# Approximate values from a learned model for materials that may not exist (not calculations)

When Li₅MgMn₂Cu₂O₁₂ in P6₃/mmc, #194 is calculated with ML-r2SCAN+U, the shear elastic modulus is 59 GPa.
We ran ML-r2SCAN+rVV10 on TmIn₃Ag₄Te₈ in P2₁, #4 and found that its isotopically pure average lattice thermal conductivity at 300 K (r2SCAN, BTE) is 0.53 W/(m·K).
When WTaPS₂ in Pnma, #62 is calculated with ML-r2SCAN, from the Fermi surface, the ⟨ωp⟩ is 2.26 eV.
We ran ML-hybrid DFT (HSE06) on Sr3TaP3O in P-1 and found that its electronic dielectric constant is 6.05.
When cadmium selenide in Fm3̄m, #225 is calculated with ML-DFT (PBEsol), the bulk modulus B0 is 70 GPa.
We ran ML-hybrid DFT (HSE06) on Na₄Al₄Ge₁₂Si₇ in I4̄3m, #217 and found that its estimated bandgap is 1.00 eV.
We ran ML-r2SCAN+rVV10 on one chlorine and one nitrogen atom with their lattice sites swapped in C₁₀H₁₄Cl₄CoN₄ in C2/c, #15 (charge: 0) and found that its energy cost of swapping two nearby atoms is 5.23 eV.
When the erbium antimonide–silicon(001) interface, with interfacial Ti is calculated with ML-DFT (r2SCAN), the interfacial energy γ is 0.87 J/m2.
We ran ML-r2SCAN+rVV10 with HSE06 band edges on strontium disulfide (100) with a zinc germanium phosphide (110) overlayer, fit 2 and found that its VBO (ZnGeP₂ − SrS₂) is 0.05 eV.
When the (113) surface of La6ScZn3Sn6 in P2/m is calculated with ML-RPBE, the H adsorption energy (RPBE) is -0.63 eV.
We ran ML-r2SCAN+rVV10 on ordered Sc₂Se₀.₅S₂.₅ in C2/m, #12 (300 K) and found that its lattice thermal conductivity κl in the absence of isotopic disorder is 5.6 W/(m·K).
When In₃₁HfSe₁₆S₃₂ in Cm, #8 is calculated with ML-hybrid DFT (HSE06), the estimated bandgap is 0.83 eV.
We ran ML-r2SCAN+rVV10 with HSE06 band edges on CuZn(110) bonded to olivine-structured magnesium orthosilicate (100) and found that its electron injection barrier is 3.43 eV.
When KPrS₂(101̄1) on lanthanum zirconate (110) is calculated with ML-r2SCAN+rVV10 (remark: this method failed a lab check), the separation work is 0.71 J/m2.
When CoNi₅Sn₆ in Cmmm, #65 is calculated with ML-DFT (r2SCAN), the estimated bandgap is 0.00 eV.
When amorphous SiO2/HfO2 with an oxide layer of 75% Yb and 25% Bi is calculated with ML-DFT (r2SCAN) (remark: a learned potential made the glass; this method failed a lab check; the HfO2 is largely crystalline), the change in threshold voltage is -0.430 V.
We ran ML-r2SCAN+rVV10 on lanthanum fluoride selenide (0001) on cubic lanthanum(111) (remark: this method failed a lab check) and found that its separation work is 1.56 J/m2.
When Cu-site Co in BaCu₂GeS₄ in P3₁21, #152 is calculated with ML-hybrid DFT (HSE06) (remark: further charges may be stable), the ε(1+/0) − Ev is 1.12 eV.
When YSbS₃ in P1, #1 is calculated with ML-hybrid DFT (HSE06), the electronic dielectric constant is 6.83.
When the MgIr₃Si₂ (102̄) surface in P2₁/m, #11 is calculated with ML-DFT (r2SCAN), the work function φ is 4.55 eV.
When tetragonal hafnium oxide (100) with a CaO₂H₂(0001) overlayer, fit 2 is calculated with ML-r2SCAN+rVV10 with HSE06 band edges, the VBO (CaO₂H₂ − HfO₂) is -1.07 eV.
We ran ML-DFT (r2SCAN) on the neutral O vacancy in Ba₃Ta₄AlO₁₅ in P4/mbm, #127 (O-rich) and found that its ΔEf is -0.30 eV.
When the Ca₈Mn₃N₈ (201̄) surface in C2/m, #12 is calculated with ML-DFT (r2SCAN), the E_ads(O) from r2SCAN is -1.79 eV.
When the niobium-tin–InGaAs₂(001) interface is calculated with ML-r2SCAN with HSE06 band edges (remark: this method failed a lab check), the electron injection barrier is -0.04 eV.
When AlZnFe₃₁CuAg in P2/c, #13 is calculated with ML-DFT (PBEsol), the bulk modulus B0 is 190 GPa.
When Pnma SrSnO3(001) on Fd-3m Ge(100) is calculated with ML-r2SCAN+rVV10 (remark: this method failed a lab check), the separation work is 1.53 J/m2.
We ran ML-DFT (r2SCAN) on Th₅Ga₉Cu₆ in C2/m, #12 and found that its shear elastic modulus is 60 GPa.
When the molybdenum(VI) oxide (100) surface in P2₁/c, #14 (from the bulk band edges) is calculated with ML-hybrid DFT (HSE06), the ionization energy is 9.16 eV.
When non-crystalline Ge-B-Si-O-N (cation ratio Ge:B:Si = 37:34:29, N/(N+O) = 0.06) is calculated with ML-r2SCAN with HSE06's shift (remark: a learned potential made the glass; this method failed a lab check), the estimated optical gap E_opt from Tauc extrapolation is 5.33 eV.
We ran ML-HSE06 + SOC on GaAs0.5Sb0.5/Al0.4375Ga0.5625As0.5625Sb0.4375 on InP(110) (remark: this method failed a lab check) and found that its VBO (GaAs₀.₅Sb₀.₅ − Al₀.₄₃₇₅Ga₀.₅₆₂₅As₀.₅₆₂₅Sb₀.₄₃₇₅) is 0.23 eV.
When iridium(001) bonded to rock salt-structured sodium chloride (001) is calculated with ML-r2SCAN+rVV10 with HSE06 band edges, the electron injection barrier is 3.17 eV.
When calcium metaantimonate (101̄2) on silicon diselenide (010) is calculated with ML-r2SCAN+rVV10 (remark: this method failed a lab check), the separation work is 0.29 J/m2.